Estimates from a network trained on simulations (not simulated directly):

Calculations on the (010) surface plane of CuNiP2S6 (No. 7) with ML-r2SCAN+rVV10 yield a surface energy of 0.35 J/m².
With ML-r2SCAN+rVV10, we obtain for ZnSi17PH17S4 (C2) a mean electron mass of 1.11 electron masses.
Calculations on TaCo2C (No. 129) with ML-r2SCAN meta-GGA yield a bulk modulus of 242 GPa.
With ML-r2SCAN+rVV10, we obtain for C8H8K2O8Zn (No. 15) a mean electron mass of 6.6 electron masses.
Calculations on β-Al0.75Ga1.25O3/β-Al1.5Ga0.5O3 on β-Al0.75In0.5Ga0.75O3(−201) with an ML model of a dielectric-dependent hybrid with spin–orbit coupling (remark: this method failed a lab check) yield an electron barrier from the first layer into the second of 0.60 eV.
Calculations on the single-layer GeS/Rh(111) interface with ML-r2SCAN+rVV10 yield a unrelaxed work of separation of 2.50 J/m².
With ML-HSE06 hybrid DFT, we obtain for Na2PbBi4O8 (No. 13) an estimated band gap of 2.53 eV.
Calculations on the (011) surface plane of ZrMo3B2C2 (No. 38) with ML-r2SCAN meta-GGA yield an adsorption energy of H by r2SCAN of -0.83 eV.
With ML-r2SCAN+rVV10 with HSE06 band edges, we obtain for the single-layer HfS2/Bi(0001) interface (remark: this method failed a lab check) an electron barrier of 0.23 eV.
With ML-r2SCAN meta-GGA, we obtain for the (105) surface of Sr3In2O6 (I4/mmm) an ionization potential of 4.24 eV.
With ML-r2SCAN+rVV10, we obtain for bilayer Ni2SbTe2 (remark: this method failed a lab check) a work of separation of 0.423 J/m².
With ML-r2SCAN with HSE06 band edges, we obtain for a Po substitutional on N in BaMg3TiN4 (No. 8) (remark: further charges may be stable) a transition level above valence band (0/-1) of 2.81 eV.